All results below come from a machine-learned surrogate that estimates what the named method would give; none is a calculation or measurement. Some random noise has been added.

Result for a complex of one Si atom in place of a host O atom and Li at an interstitial site at nearest-neighbour separation in quartz-type GeO2, ML-predicted HSE06 level, association energy (energy released on pairing, with all species neutral): 2.3 eV.
For a vacancy on the Zn sublattice adjacent to an interstitial Sc atom in zinc-blende ZnS, the neutral-pair binding energy (positive when the pair is more stable than its separate neutral parts) expected from ML-predicted HSE06 is 7.2 eV.
Density functional theory with ML-predicted HSE06 puts the complex binding energy (sum of the two neutral formation energies minus that of the neutral pair) for the V_Cu defect directly beside the vanadium-on-Cu substitution in Cu2O at 2.3 eV.
Turning to a defect pair in zinc-blende BAs with the F_As substitutional defect next to one Cr atom in place of a host B atom, the ML-predicted HSE06 binding energy (drop in energy from two distant neutral defects to one neutral pair) amounts to 1.6 eV.
For reference, the ML-predicted HSE06 neutral-pair binding energy (positive when the pair is more stable than its separate neutral parts) for a defect pair in zinc-blende CdTe with Sb substituting for Te next to substitutional Cl on the Te site is 1.59 eV.
Here the pair dissociation energy (energy needed to split the neutral pair into isolated neutral defects) for the first-neighbour pair formed by Si occupying one Se site and one Ta atom adsorbed on the sheet in monolayer MoSe2 is given by ML-predicted HSE06 as about 0.1 eV.
If you need the neutral binding energy (referenced to the two isolated neutral defects, positive if pairing is favoured) for the Ge-on-Zr substitution with Sn at a site normally held by Zr as its nearest neighbour in monoclinic ZrO2, ML-predicted HSE06 gives 0.2 eV.
ML-predicted HSE06 predicts the defect-pair binding energy for the first-neighbour pair formed by Mn at an interstitial site and substitutional P on the F site in CaF2 (Fm-3m) (remark: all defects neutral) to be 5.6 eV.
The ML-predicted HSE06 number for the neutral binding energy (referenced to the two isolated neutral defects, positive if pairing is favoured) of a single Pt atom replacing Te adjacent to the S-on-Mo substitution in monolayer MoTe2 is about 1.6 eV.
The pairing energy (isolated neutral defects minus neutral pair, positive if bound) that ML-predicted HSE06 assigns to one S atom in an interstitial position and a single W interstitial on neighbouring sites in zinc-blende ZnSe is 2.38 eV.
Estimated pair binding energy for As substituting for Se with one Al atom adsorbed on the sheet as its nearest neighbour in monolayer WSe2 (remark: all defects neutral) (ML-predicted HSE06): 2.3 eV.
Within the ML-predicted HSE06 approximation, the binding energy (separated minus paired, all defects neutral) for substitutional Hf on the In site with Ta at an interstitial site as its nearest neighbour in InGaAs2 (P-4m2) takes the value 0.8 eV.
For the neutral complex binding energy of Co at a site normally held by Mo as a nearest neighbour of Sr substituting for Mo in bulk 2H-MoS2, ML-predicted HSE06 yields 1.2 eV.
